| Crystal | Symmetry | Functional | Result |
|---|---|---|---|
| CaK₂P₄O₁₂ | I4̄ | ML-r2SCAN shifted to the HSE06 gap | Δn at 589 nm 0.0124 |
| Ca11Mg3PbSe14S2 | P2/c | ML-r2SCAN+rVV10 | density 4.14 g cm⁻³ |